amorphous Zr at 3.464 g/cm³ by ML-r²SCAN+rVV10 (remark: a learned potential made the glass) -> formation energy 0.3 eV/atom
Hf$_{20.5}$Al$_{8.7}$Zr$_{5.6}$O$_{65.2}$ glass by ML-r²SCAN+rVV10 (remark: a learned potential made the glass) -> formation energy -3.6 eV/atom
amorphous Hf66Ti21Ta13 oxide by ML-r²SCAN+rVV10 (remark: a learned potential made the glass) -> formation energy -3.5 eV/atom
amorphous In72Al16B12 oxynitride with 50% N by ML-r²SCAN+rVV10 (remark: a learned potential made the glass) -> formation energy -1.2 eV/atom
In$_{30.8}$Ge$_{7.7}$O$_{61.5}$ glass by ML-r²SCAN+rVV10 (remark: a learned potential made the glass) -> formation energy -1.8 eV/atom
indium-titanium-selenium-sulfur glass (19 at.% In, 5 at.% Ti, 49 at.% Se and 27 at.% S) by ML-r²SCAN+rVV10 (remark: a learned potential made the glass) -> formation energy -0.4 eV/atom
Hf$_{12.6}$W$_{10.2}$Ge$_{5.4}$Ti$_{1.8}$O$_{70.1}$ glass by ML-r²SCAN+rVV10 (remark: a learned potential made the glass) -> formation energy -2.7 eV/atom
glassy zirconium-aluminum-cobalt (58 at.% Zr, 37 at.% Al and 5 at.% Co) by ML-r2SCAN meta-GGA (remark: a learned potential made the glass) -> formation energy -0.2 eV/atom
glassy iron-yttrium-boron (60 at.% Fe, 13 at.% Y and 27 at.% B) by ML-r2SCAN meta-GGA (remark: a learned potential made the glass) -> formation energy 0.0 eV/atom
amorphous Si58C28P14 oxynitride with 20% N by ML-r²SCAN+rVV10 (remark: a learned potential made the glass) -> formation energy -2.3 eV/atom
amorphous Hf40Ta31Zr29 oxynitride with 95% N by ML-r²SCAN+rVV10 (remark: a learned potential made the glass) -> formation energy -1.8 eV/atom
germanium-antimony-tellurium glass (29 at.% Ge, 15 at.% Sb and 56 at.% Te) by ML-r²SCAN+rVV10 (remark: a learned potential made the glass) -> formation energy 0.0 eV/atom
Ti$_{29.1}$B$_{5.1}$O$_{65.8}$ glass by ML-r²SCAN+rVV10 (remark: a learned potential made the glass) -> formation energy -3.2 eV/atom
germanium-silicon-antimony-tellurium glass (29 at.% Ge, 25 at.% Si, 16 at.% Sb and 30 at.% Te) by ML-r²SCAN+rVV10 (remark: a learned potential made the glass) -> formation energy 0.1 eV/atom
Nb$_{21}$Hf$_{7.1}$Ta$_{1.5}$O$_{70.4}$ glass by ML-r²SCAN+rVV10 (remark: a learned potential made the glass) -> formation energy -3.0 eV/atom
Hf$_{19.4}$Lu$_{13.4}$Si$_{7.7}$O$_{29.7}$N$_{29.7}$ glass by ML-r²SCAN+rVV10 (remark: a learned potential made the glass) -> formation energy -2.6 eV/atom
Si$_{21.2}$B$_{20.4}$O$_{29.2}$N$_{29.2}$ glass by ML-r²SCAN+rVV10 (remark: a learned potential made the glass) -> formation energy -1.8 eV/atom
niobium-silicon-nitrogen glass (31 at.% Nb, 54 at.% Si and 15 at.% N, mass density 2.613 g cm⁻³) by ML-r²SCAN+rVV10 (remark: a learned potential made the glass) -> formation energy -0.2 eV/atom
La$_{37.2}$Ti$_{5.1}$O$_{40.9}$N$_{16.7}$ glass by ML-r²SCAN+rVV10 (remark: a learned potential made the glass) -> formation energy -3.0 eV/atom
Ca$_{34.2}$La$_{12.6}$O$_{53.2}$ glass by ML-r²SCAN+rVV10 (remark: a learned potential made the glass) -> formation energy -3.1 eV/atom
glassy iron-titanium-niobium (77 at.% Fe, 13 at.% Ti and 10 at.% Nb) by ML-r2SCAN meta-GGA (remark: a learned potential made the glass) -> formation energy 0.1 eV/atom
Zn$_{24}$Si$_{9.9}$In$_9$O$_{57.2}$ glass by ML-r²SCAN+rVV10 (remark: a learned potential made the glass) -> formation energy -2.0 eV/atom
amorphous Sn48Hf12La40 by ML-r²SCAN+rVV10 (remark: a learned potential made the glass) -> formation energy -0.5 eV/atom
amorphous B36H22N32Si10 at 1.649 g/cm³ by ML-r²SCAN+rVV10 (remark: a learned potential made the glass) -> formation energy -0.6 eV/atom